Estimates, from a fitted model

For each compound: ML-estimated band gap [eV]; ML-estimated ion-clamped dielectric constant; ML-estimated atomic volume [Å³/atom]; ML-estimated heat of formation [eV per atom]; ML-estimated Vickers hardness H_V [GPa]
ScBa2InTe5 1.23 7.5 34.6 -1.42 1.80
In2Ga2.96Fe0.04N5 1.95 5.8 12.88 -0.43 11.4
Sb2Se2.23S0.77 1.24 15 26.3 -0.26 0.78
K2Na0.9CoAg0.1Cl6 2.29 2.9 25.1 -1.70 1.25
Ag8PtS6 0.93 9 19.32 -0.17 0.76
Mg4CdGa2Te8 1.90 6.6 31.7 -0.75 1.85
CsH3(TeO3)2 4.09 3.2 15.21 -1.22 2.22
Ba0.28Te0.72Ge2 0.68 15 26.6 -0.31 2.86
Rb19Cu7H19S19C4N4 2.66 3.2 21.6 -0.68 1.38
P2PtS7 1.66 6.6 22.6 -0.30 1.69
Sn1.98Ge0.02O3 (R-3c) 2.65 4.8 16.18 -1.71 5.2
Sr2ScGaO5 4.96 3.5 14.20 -3.17 7.5
Pr3WS6Cl3 2.06 6.1 22.9 -1.92 2.55
Ti0.09Ge0.91Te 0.60 33 26.9 -0.24 1.34
tetragonal YBiSSeO (P4/nmm) 0.60 12 21.8 -1.81 2.36
Cs3Bi0.46Sb1.54Br9 2.43 4.4 38.2 -1.31 0.57